{"formula": "FeAcNaH6", "sg": "P3m1, #156", "xc": "ML-DFT-r2SCAN", "hole effective mass along the c axis [mₑ]": 12.0}
{"formula": "Nb7YNa26O32", "sg": "P1, #1", "xc": "ML-DFT-r2SCAN", "hole effective mass along the c axis [mₑ]": 22.3}
{"formula": "ordered SrTe0.5S0.5", "sg": "P4/mmm, #123", "xc": "ML-r²SCAN+rVV10", "hole effective mass along the c axis [mₑ]": 1.36}
{"formula": "MgSr2Sb2", "sg": "P42/mcm, #132", "xc": "ML-DFT-r2SCAN", "hole effective mass along the c axis [mₑ]": 0.55}
{"formula": "SrAsSe3", "sg": "P-421m", "xc": "ML-r²SCAN+rVV10", "hole effective mass along the c axis [mₑ]": 2.84}
{"formula": "BeAg2SiS4", "sg": "I-4, #82", "xc": "ML-DFT-r2SCAN", "hole effective mass along the c axis [mₑ]": 1.66}
{"formula": "MgCsSb", "sg": "P4/nmm, #129", "xc": "ML-r²SCAN+rVV10", "hole effective mass along the c axis [mₑ]": 7.9}
{"formula": "TaK2NaO4", "sg": "I-42m, #121", "xc": "ML-DFT-r2SCAN", "hole effective mass along the c axis [mₑ]": 7.4}
{"formula": "lanthanum oxycyanamide (La2O2(CN2))", "sg": "P-3m1, #164", "xc": "ML-DFT-r2SCAN", "hole effective mass along the c axis [mₑ]": 4.4}
{"formula": "Ca2KIO6", "sg": "R3, #146", "xc": "ML-DFT-r2SCAN", "hole effective mass along the c axis [mₑ]": 14.7}
{"formula": "scandium thiophosphate (ScPS4)", "sg": "I41/acd, #142", "xc": "ML-DFT-r2SCAN", "hole effective mass along the c axis [mₑ]": 1.81}
{"formula": "Au2CaSe4", "sg": "I41/a, #88", "xc": "ML-DFT-r2SCAN", "hole effective mass along the c axis [mₑ]": 1.55}